Output of a DFT surrogate for known or invented materials:

[ML-r2SCAN+rVV10] amorphous germanium-tellurium-selenium (24 at.% Ge, 59 at.% Te and 17 at.% Se) (remark: a learned potential made the glass): density (d) = 5.2 g/cm^3
[ML-HSE06] sodium palladium bromide Na2PdBr4 (space group #123), (100) face, from the bulk band edges: ionization energy = 6.0 eV
[ML-r²SCAN] Tl2Ag2GeS4 (space group Fmm2), (010) surface: ionization energy = 5.0 eV
[ML-r²SCAN] cesium scandium oxide CsSc3O5 (space group #155): modulus of rigidity (G) = 50 GPa
[ML-HSE06] HfZr3Be4As2N6 (space group #156): predicted energy band gap = 0.5 eV
[ML-r2SCAN with HSE06 band edges] c-BN(110) covered by ZrNi2Si2 (remark: this method failed a lab check): Schottky barrier to the conduction band = 2.8 eV
[ML-r2SCAN+rVV10] two-layer Ni2SO2 (remark: this method failed a lab check): W_sep = 0.43 J/m2
[ML-PBEsol] Ti2PO2 (space group #166): predicted energy band gap = 0.0 eV
[ML-r2SCAN+rVV10] tetragonal GeO2(100) on a BeO(10-10) substrate (remark: this method failed a lab check): ideal work of separation = 0.8 J/m2
[ML-r²SCAN] KOsO4 (space group Pmm2): predicted energy band gap = 0.3 eV
[ML-r2SCAN, from the Fermi surface] strontium chromium tin germanide Sr5Cr10Sn3Ge2 (space group #71): direction-averaged plasma frequency = 1.7 eV
[ML-HSE06] SrCaZnSbP(010) slab (space group #36), from the bulk band edges: ionization energy = 2.3 eV
[ML-HSE06] Tl2AgF5 (space group Imm2): predicted energy band gap = 2.1 eV
[ML-r2SCAN+rVV10] 1L PdS2/ZrN(100) interface: work per unit area to rigidly separate the interface = 2.8 J/m2
[ML-r²SCAN] lithium silver hydride LiAgH6 (space group #2): incompressibility = 19 GPa
[ML-r2SCAN with hybrid band edges] amorphous Si0.9Nd0.1O1.95 in contact with GaN (remark: a learned potential made the glass; this method failed a lab check; 4f levels left out): conduction band step from GaN to Si0.9Nd0.1O1.95 = 3.8 eV